# Neural-network predictions for known or invented materials (not simulated directly)

When ScTm5N4 (Cm, no. 8) is calculated with ML-DFT (r2SCAN) (remark: without LO-TO splitting), the highest-frequency Γ mode without LO–TO splitting is 508 cm^-1.
When AlGaSb2 (I-42d, no. 122) is calculated with ML-r2SCAN+rVV10 (remark: without LO-TO splitting), the highest-frequency Γ mode without LO–TO splitting is 325 cm^-1.
When Li9MgTe12P3Se (I-42m) is calculated with ML-DFT (r2SCAN) (remark: without LO-TO splitting), the highest-frequency Γ mode without LO–TO splitting is 424 cm^-1.
We ran ML-DFT (r2SCAN) on Cu3La4O4S4 (I-42m, no. 121) (remark: without LO-TO splitting) and found that its highest-frequency Γ mode without LO–TO splitting is 486 cm^-1.
When Rb4AuBrCl2 (I4/mmm) is calculated with ML-r2SCAN+rVV10 (remark: without LO-TO splitting), the highest-frequency Γ mode without LO–TO splitting is 163 cm^-1.
We ran ML-DFT (r2SCAN) on FeMnLa3S7 (R-3, no. 148) (remark: without LO-TO splitting) and found that its highest-frequency Γ mode without LO–TO splitting is 348 cm^-1.
We ran ML-r2SCAN+rVV10 on CdGeSe3 (P2_1/m, no. 11) (remark: without LO-TO splitting) and found that its highest-frequency Γ mode without LO–TO splitting is 307 cm^-1.
We ran ML-DFT (r2SCAN) on AgBaLiSiO4 (I-4, no. 82) (remark: without LO-TO splitting) and found that its highest-frequency Γ mode without LO–TO splitting is 859 cm^-1.